Surrogate-model predictions

1. Rh2AsSe2 (space group No. 194): ML-r2SCAN+rVV10 cohesive energy including spin-orbit coupling 4.4 eV/atom
2. AgInSnS4 (space group No. 4): ML-r2SCAN+rVV10 upper limit of the phonon spectrum 378 cm^-1
3. CaBiSn2 (space group No. 63): ML-DFT-r2SCAN Debye sound velocity v_D 1.6 km/s
4. junction between CdSe0.1875Te0.8125 and Cd0.8125Mg0.1875Te on CdTe(001): ML-HSE06 + SOC estimated band gap of Cd0.8125Mg0.1875Te 1.6 eV